Rb₆Mn₂I₂BrCl₇ (P2₁/m, #11) | ML-r2SCAN+rVV10 | me*: 0.58 m_e
Ag3SbS3 (P21/c) | ML-r2SCAN | me*: 0.71 m_e
MgPaTaClO5 (Amm2) | ML-r2SCAN+rVV10 | me*: 4.6 m_e
Zn(BrO3)2·2H2O (P21/c) | ML-r2SCAN+rVV10 | me*: 2.22 m_e
Cs₂ScInF₈ (P1̄, #2) | ML-r2SCAN | me*: 0.72 m_e
BiTi₂SnO₆ (P1, #1) | ML-r2SCAN+U | me*: 1.74 m_e
LiH2PO2 (C2/m) | ML-r2SCAN+rVV10 | me*: 1.31 m_e
Na2ZrW3O12 (P21) | ML-r2SCAN | me*: 2.70 m_e
CrTe7O16 (P1) | ML-r2SCAN | me*: 8.3 m_e
SrLaMnPaO₆ (Pc, #7) | ML-r2SCAN+U | me*: 22.5 m_e
Na₄Pr₃Pa₃Ag₂O₁₆ (Pbcm, #57) | ML-r2SCAN | me*: 5.0 m_e
TlLaAg₂S₃ (Pnma, #62) | ML-r2SCAN | me*: 0.72 m_e
Sc₂CrTeO₈ (Cmmm, #65) | ML-r2SCAN | me*: 7.6 m_e
As₄Se₂S₃ (C2/c, #15) | ML-r2SCAN | me*: 0.60 m_e
C₁₀H₁₆Cl₄Se (C2/c, #15) | ML-r2SCAN+rVV10 | me*: 3.3 m_e
Ca2MnSe3 (Pnma) | ML-r2SCAN | me*: 0.75 m_e
Li4BaBr6 (Cmcm) | ML-r2SCAN+rVV10 | me*: 0.99 m_e
Ag₂In₂SeS₃ (C2, #5) | ML-r2SCAN | me*: 0.128 m_e
Li₃AtBr₂ (Cc, #9) | ML-r2SCAN+rVV10 | me*: 0.35 m_e
K₂NIrO₆ (P2₁/c, #14) | ML-r2SCAN | me*: 13.6 m_e
BeMgSn₂As₄ (I4̄, #82) | ML-r2SCAN | me*: 0.135 m_e
Tc3MoTe2S6 (P1) | ML-r2SCAN+rVV10 | me*: 1.62 m_e
C11H10Cl2N4SZn (Fdd2) | ML-r2SCAN+rVV10 | me*: 6.8 m_e
Ba₃PuO₆ (P2₁/c, #14) | ML-r2SCAN+U | me*: 27.6 m_e